Properties predicted by machine learning

P21/c TaON(11-1) on P-3m1 AgScSe2(0001); ML-r2SCAN+rVV10 (remark: this method failed a lab check); separation work: 0.69 J m⁻²
GePTeSe glass (atomic ratio Ge:P:Te:Se = 31:24:30:15); ML-r2SCAN+rVV10 (remark: a learned potential made the glass); density ρ: 4.68 g/cc
GaGeSbS glass (atomic ratio Ga:Ge:Sb:S = 22:14:26:38); ML-r2SCAN+D3 (remark: a learned potential made the glass); predicted energy gap excluding band tails: 1.43 eV
monoclinic Sr3P3O7 (#13); ML-r2SCAN (remark: without LO-TO splitting); highest phonon wavenumber at q = 0 (without LO–TO splitting): 1021 cm⁻¹
bilayer of Ta2Mg3Te5; ML-r2SCAN+rVV10 (remark: this method failed a lab check); interfacial work of separation: 0.333 J m⁻²
tetragonal Sc2Ge2Ag (#139); ML-revTPSS; predicted band gap E_g: 0.00 eV
trigonal Na3LiSn2N4 (#164), neutral V_{N}, N-rich; ML-r2SCAN+D4; energy of formation: 1.59 eV
PrPbTe (P4/nmm); ML-r2SCAN+rVV10 (remark: 4f levels left out); predicted band gap E_g: 0.00 eV